Estimated by a model fitted to DFT

surrogate r2SCAN+rVV10 run on LaGaO3(010)–Tl(0001) interface (remark: this method failed a lab check: a work of adhesion's change between two substrates) finished: interfacial work of separation = 1.33 J/m2
surrogate r2SCAN+rVV10 run on I4/mcm Hf2Ge(112) on P-3m1 BaMg2Sb2(0001) (remark: this method failed a lab check: work of separation) finished: interfacial work of separation = 1.58 J/m2